Estimated by a model fitted to DFT

{"compound": "fcc Pd (110) grown on orthorhombic GeS (100)", "method": "estimated r²SCAN+rVV10", "remark": "this method failed a lab check: work of separation", "work of separation [J/m²]": 2.37}
{"compound": "Pt₃Sn (111) on top of Y-ended aluminium diboride-structured YB₂ (0001)", "method": "estimated r²SCAN+rVV10", "remark": "this method has passed no lab check, and failed one on pairs that react", "work of separation [J/m²]": 3.78}
{"compound": "cubic ZrRu (110) grown on rhombohedral CuInO₂ (011̄2)", "method": "estimated r²SCAN+rVV10", "remark": "this method failed a lab check: work of separation", "work of separation [J/m²]": 2.76}
{"compound": "hexagonal Sm (0001) grown on WC-type ZrTe (101̄1)", "method": "estimated r²SCAN+rVV10", "work of separation [J/m²]": 2.21}
{"compound": "tetragonal V₃B₂ (100) grown on orthorhombic In₄Se₃ (010)", "method": "estimated r²SCAN+rVV10", "remark": "this method failed a lab check: work of separation", "work of separation [J/m²]": 2.03}
{"compound": "trigonal Ti₂O (101̄0) grown on cubic TiN (100)", "method": "estimated r²SCAN+rVV10", "work of separation [J/m²]": 3.53}
{"compound": "rhombohedral Ti₈C₅ (011̄2) grown on tetragonal KGa₃ (112)", "method": "estimated r²SCAN+rVV10", "remark": "this method failed a lab check: work of separation", "work of separation [J/m²]": 2.02}
{"compound": "cubic YH₂ (110) grown on orthorhombic AlGaN₂ (100) [wurtzite (11-20)]", "method": "estimated r²SCAN+rVV10", "remark": "this method failed a lab check: work of separation", "work of separation [J/m²]": 1.7}
{"compound": "rhombohedral Ti₂O₃ (112̄0) grown on tetragonal Ta₂Se (001)", "method": "estimated r²SCAN+rVV10", "work of separation [J/m²]": 0.43}
{"compound": "trigonal Zr₅Te₆ (112̄0) grown on cubic Ge (111)", "method": "estimated r²SCAN+rVV10", "remark": "this method failed a lab check: work of separation", "work of separation [J/m²]": 1.64}
{"compound": "P-6m2 LiPd(10-11) on Pm-3m PrMg(100)", "method": "estimated r²SCAN+rVV10", "work of separation [J/m²]": 2.03}
{"compound": "rutile RuO₂ (110) grown on rhombohedral Sb (0001)", "method": "estimated r²SCAN+rVV10", "work of separation [J/m²]": 0.97}
{"compound": "CsCl-type TbZn (100) grown on trigonal Ta₂C (011̄1)", "method": "estimated r²SCAN+rVV10", "work of separation [J/m²]": 3.16}
{"compound": "Ce (111) on top of Mo-ended CuAl2-structured Mo₂B (001)", "method": "estimated r²SCAN+rVV10", "remark": "this method has passed no lab check, and failed one on pairs that react", "work of separation [J/m²]": 3.69}
{"compound": "rhombohedral Ti₅Al₂C₃ (0001) grown on trigonal SrSb₂O₆ (101̄2)", "method": "estimated r²SCAN+rVV10", "remark": "this method failed a lab check: work of separation", "work of separation [J/m²]": 4.6}
{"compound": "monoclinic Ni₃Sn₄ (100) grown on AlB2-type YSi₂ (112̄0)", "method": "estimated r²SCAN+rVV10", "work of separation [J/m²]": 2.58}
{"compound": "L12 ThRh₃ (111) grown on hexagonal Ta₂AlC (0001)", "method": "estimated r²SCAN+rVV10", "work of separation [J/m²]": 4.91}
{"compound": "cubic CoAl (100) grown on hexagonal NiAs (101̄1)", "method": "estimated r²SCAN+rVV10", "work of separation [J/m²]": 4.33}
{"compound": "trigonal Ag₂F (011̄1) grown on tetragonal Hf₅Te₄ (110)", "method": "estimated r²SCAN+rVV10", "work of separation [J/m²]": 1.55}
{"compound": "orthorhombic AuSn₄ (001) grown on rhombohedral NaYS₂ (0001)", "method": "estimated r²SCAN+rVV10", "remark": "this method failed a lab check: work of separation", "work of separation [J/m²]": 0.44}
{"compound": "hexagonal WB₂ (101̄2) grown on antiperovskite Ti₃AlN (100)", "method": "estimated r²SCAN+rVV10", "work of separation [J/m²]": 3.94}
{"compound": "hexagonal Ta₂AlC (0001) grown on C15 LuIr₂ (111)", "method": "estimated r²SCAN+rVV10", "work of separation [J/m²]": 5.97}
{"compound": "Ce (111) on top of calcite-structured CaCO₃ (101̄4)", "method": "estimated r²SCAN+rVV10", "remark": "this method failed a lab check: a work of adhesion's change between two substrates", "work of separation [J/m²]": 0.93}
{"compound": "cubic Ir (100) grown on hexagonal Nb₅N₆ (101̄2)", "method": "estimated r²SCAN+rVV10", "work of separation [J/m²]": 3.49}